Neural-network predictions for real and hypothetical materials (not simulated directly)

Calculations on orthorhombic FeSe<sub>2</sub>(010)/cubic SrS(100) with ML-r2SCAN+rVV10 with HSE06 band edges yield a valence band step from the substrate to the film of 0.5 eV.
Calculations on Ba<sub>2</sub>SrGe<sub>2</sub> [Immm, orthorhombic] with ML-r2SCAN yield an E<sub>form</sub> of -0.6 eV atom⁻¹.
Calculations on AuFe<sub>2</sub> [I4/mmm, tetragonal] with ML-r2SCAN yield a plasma energy of 6.7 eV.
With ML-r2SCAN, we obtain for the La<sub>5</sub>Y<sub>11</sub>O<sub>24</sub> (01-1) surface [P1, triclinic] (from the bulk band edges) an IP of 5.1 eV.
With ML-r2SCAN+rVV10, we obtain for the K<sub>2</sub>Sr<sub>19</sub>Cu<sub>18</sub>As<sub>2</sub>P<sub>18</sub> (010) surface [Cc, monoclinic] an E<sub>surf</sub> of 1.0 J m-2.
Calculations on a neutral Ag vacancy in BaAg6Sb2 [P4/mmm] (Ag-rich) with ML-r2SCAN yield a formation energy of 0.4 eV.
With ML-r2SCAN+rVV10, we obtain for MoSSe monolayer (Se side down) on a HfTe<sub>2</sub> electrode an unrelaxed work of adhesion of 0.3 J m-2.
Calculations on Fm-3m MgS(100) on Fm-3m Cs2SnCl6(111) with ML-r2SCAN+rVV10 (remark: this method failed a lab check) yield a work per unit area to separate the interface into two free surfaces of 0.2 J m-2.
Calculations on Sc<sub>2</sub>InSe<sub>4</sub> [C2/m, monoclinic] with ML-r2SCAN+rVV10 yield a K<sub>0</sub> of 45 GPa.
With ML-r2SCAN, we obtain for PdAuZn<sub>6</sub> [C2/m, monoclinic] an estimated bandgap energy of 0.0 eV.
With ML-r2SCAN, we obtain for amorphous SiO<sub>2</sub>/HfO<sub>2</sub> with a mixed-oxide dipole layer (50% Pb, 50% W) (remark: a learned potential made the glass; this method failed a lab check; the HfO2 is largely crystalline) a ΔV<sub>th</sub> of -0.58 V.
Calculations on a dilute Sb solute in Mn [I-43m] with ML-r2SCAN yield an E<sub>sol</sub> relative to the pure solute element of -0.3 eV.
With ML-HSE06, we obtain for Se vacancy in CuInSe2 [I-42d] (remark: further charges may be stable) an acceptor ionization energy (0/-) of 1.0 eV.
With ML-r2SCAN+U, we obtain for the (102) surface of Ca8ZnCo3Si8O28 [P-4] (from the bulk band edges) an IP of 5.5 eV.
With ML-r2SCAN, we obtain for melt-quenched amorphous B<sub>3</sub>Ba<sub>7</sub>Co<sub>84</sub>Nb<sub>6</sub> (remark: a learned potential made the glass) a formation energy per atom of 0.1 eV atom⁻¹.
With ML-r2SCAN, we obtain for Zr and Zn on each other's sites in Zr3Zn3N [Fd-3m] (charge: 0) an E<sub>f</sub> (close antisite pair) of 3.2 eV.